Estimated by a model fitted to DFT

Q: What does ML-predicted hybrid DFT (HSE06) give for S(O)–Sn(Zn) in ZnO?
A: The complex binding energy (positive means attraction) for Fermi level in the middle of the gap is -0.03 eV.